La4GaSeS2 [P2/m]
functional: ML-DFT-HSE06
estimated energy band gap: 0.00 eV

Gd₃Sc₃HgC₂N [Cm, #8]
functional: ML-DFT-r2SCAN
formation energy from the elements: -0.80 eV per atom

amorphous Sc52Si48 oxide
functional: ML-r2SCAN with HSE06's shift
remark: a learned potential made the glass; this method failed a lab check
estimated Tauc gap: 5.93 eV

TiIr₄Cu [C2/m, #12]
functional: ML-DFT-r2SCAN
Drude plasma frequency: 4.30 eV

ZrVSi contact on GaSb(001)
functional: ML-DFT-r2SCAN
interface energy: 0.44 J m-2

Cr3Pt5 [Cmmm]
functional: ML-DFT-r2SCAN
formation energy from the elements: -0.40 eV per atom

Li2AgAl2 [R-3m]
functional: ML-DFT-r2SCAN
Drude plasma frequency: 6.05 eV

P6/mmm YGa2(0001) on F-43m ZnSe(110)
functional: ML-r2SCAN+rVV10 with HSE06 band edges
remark: this method failed a lab check
electron barrier height: 0.47 eV

1L-InSe supported on Hf(0001)
functional: ML-r2SCAN+rVV10 with HSE06 band edges
remark: this method failed a lab check
electron barrier height: 0.98 eV

P63/mmc Tc(0001) on Cmcm TiSi2(010)
functional: ML-r2SCAN+rVV10
remark: this method failed a lab check
work of separation: 4.94 J m-2

Y₈CoCu₈As₇(100) surface [F4̄3m, #216]
functional: ML-DFT-r2SCAN
surface energy γ: 1.16 J m-2

film of Pt₃Sn(111) on YPO₄(100)
functional: ML-r2SCAN+rVV10
remark: this method failed a lab check
work of separation: 0.74 J m-2

ordered Mg₀.₇₅Zn₀.₂₅Se [P4̄3m, #215], neutral missing Se atom, Se-rich regime
functional: ML-DFT-HSE06
ΔEf: 4.31 eV

Mg₁₂AlIn₁₂Ag₄Au₇ [P2/m, #10]
functional: ML-DFT-r2SCAN
formation energy from the elements: -0.31 eV per atom

Zn2Ta2O7 [C2/m]
functional: ML-DFT-r2SCAN
bulk modulus K: 114 GPa

Nb2NiSi2 [Immm]
functional: ML-DFT-r2SCAN
elastic shear modulus: 129 GPa

a-As₂₀Sb₂₀Te₃₁S₂₉
functional: ML-r2SCAN+rVV10
remark: a learned potential made the glass
mass density: 4.81 g/cm3

BaSe₂ [C2/c, #15], P-for-Se substitution
functional: ML-DFT-HSE06
remark: further charges may be stable
(−1/0) defect level above the top of the valence band: 1.23 eV

Sr4Zr2Pa6O23 [Cmcm]
functional: ML-DD-RSH-CAM with spin-orbit coupling
estimated energy band gap: 5.86 eV

SrCaBi(001) surface [I4/mmm, #139]
functional: ML-r2SCAN+rVV10
work function φ: 2.08 eV

Pd₂B contact on Ge(111)
functional: ML-r2SCAN with HSE06 band edges
remark: this method failed a lab check
electron barrier height: 0.64 eV

Be₅Au contact on Si(001), with interfacial Sb
functional: ML-r2SCAN with HSE06 band edges
remark: this method failed a lab check
electron barrier height: 0.39 eV

CsSmSiS₄ [P2₁2₁2₁, #19], N-for-S substitution
functional: ML-DFT-HSE06
remark: further charges may be stable; 4f levels left out
(−1/0) defect level above the top of the valence band: 1.19 eV

Cr5Al3 [I4/mcm]
functional: ML-DFT-PBEsol
estimated energy band gap: 0.00 eV

Sc₂Ti₂O₇ [C2/m, #12], Rh-for-Sc substitution
functional: an ML model of the study of a defect (r2SCAN, against HSE06's band edges, with one trapped carrier's self-interaction removed)
remark: further charges may be stable
E_f(defect) at EF = (EV + EC)/2 for the most favorable chemical potentials: 1.27 eV

AsTi₄ [I4/m, #87]
functional: ML-DFT-r2SCAN
bulk modulus K: 131 GPa

Sr₉In₄N [I4/m, #87]
functional: ML-DFT-r2SCAN
estimated energy band gap: 0.00 eV

Fddd TiSi₂(010)/P4₂/mnm MgH₂(110) interface, fit 4
functional: ML-r2SCAN+rVV10 with HSE06 band edges
remark: this method failed a lab check
electron barrier height: 1.50 eV

SrMnCr₂O₇ [P2₁/c, #14]
functional: ML-DFT-HSE06
estimated energy band gap: 2.14 eV

Fm-3m NaCl(110) on R-3m Ca2AsI(10-14)
functional: ML-r2SCAN+rVV10
remark: this method failed a lab check
work of separation: 0.54 J m-2

amorphous Zr1O1.71As0.19 on monolayer WSe2
functional: ML-r2SCAN with hybrid band edges
remark: a learned potential made the glass; this method failed a lab check
conduction-band offset (Zr₁O₁.₇₁As₀.₁₉ minus WSe₂): 1.08 eV

AgAlSnTe4 [I-4], neutral Te vacancy, Te-rich
functional: ML-DFT-r2SCAN
ΔEf: 1.63 eV